Task: estimate the ML-r2SCAN+rVV10 result for Na17Ca3Nb2P11 in Aem2.
Answer: phonon free energy at 50 K 33 meV atom⁻¹

Task: estimate the ML-r²SCAN result for NiSb2O4 in P-3m1.
Answer: phonon free energy at 50 K 59 meV atom⁻¹